These calculated values have been blurred a little, so none is exact.

Note on the Va(As)-Si(In) complex in CuAu-type In0.5Ga0.5As (ordered alloy): metastable transition level ε(+2/+1) measured from the VBM with approximate DFT (r2SCAN) is 0.71 eV.
In the approximate hybrid DFT (HSE06) description of the N(O)-C(O) complex in monoclinic zirconium oxide (remark: a level of C_O–N_O may be missing), the metastable transition level ε(+5/+4) measured down from the CBM is about 1.4 eV.
The approximate DFT (r2SCAN) value of the solute energy difference (germanium interior minus silicon interior) for In replacing Ge or Si at the interface between Ge and the Si(111) substrate (1.95×10¹⁴ cm⁻²) is about -0.5 eV.
Based on approximate r²SCAN+rVV10 with HSE06 band edges, the Schottky barrier Φn for rhombohedral Sb2TeSe2 (0001) covered by CrB-type NiB (010) (remark: this method failed a lab check: a barrier's change between two metals on one substrate) is estimated at about -0.3 eV.
Turning to a Σ19(116) grain boundary in W, second form, with H for its roomy atom, the approximate DFT (r2SCAN) segregation energy per defect amounts to about 1.3 eV.
Question: For AlOCl on TeO2, what is the electron barrier from the bottom layer into the top layer in approximate r²SCAN+rVV10 with HSE06 band edges? Answer: about 1.7 eV.
Note on the Al impurity in Ti at T = 800 K: segregation energy at the most favorable site with approximate DFT (r2SCAN) is -0.2 eV.
The approximate hybrid DFT (HSE06) energy of the highest saddle point for an impurity jump for the scandium–vacancy pair moving on the gallium sublattice in β-gallia (triply negative) (remark: r2SCAN's barrier changed by -0.47 eV from the smaller supercell to the larger, so it may not be converged in the cell's size) is 1.68 eV.
In this work, the hole barrier from the bottom layer into the top layer for YOBr on MoSi2N4 (remark: this method failed a lab check: barrier for holes) at the approximate r²SCAN+rVV10 with HSE06 band edges level is 1.71 eV.
Based on approximate hybrid DFT (HSE06), the Em in the (0 0 1) plane for the sulfur–vacancy pair moving on the oxygen sublattice in rutile germanium oxide (doubly positive) is estimated at about 1.79 eV.
If you need the metastable transition level ε(+1/0) measured from the VBM for the Sn(Zn)-S(O) complex in zinc(II) oxide (ZnO), approximate DFT (r2SCAN) gives 1.8 eV.
The approximate r²SCAN+rVV10 number for the W_sep of CuAu(101) on MoB(112) (α-MoB structure) is about 3.44 J/m^2.
The Schottky barrier Φn that approximate r²SCAN+rVV10 with HSE06 band edges assigns to Rh(001) on SnO2(100) (rutile structure) is -0.21 eV.
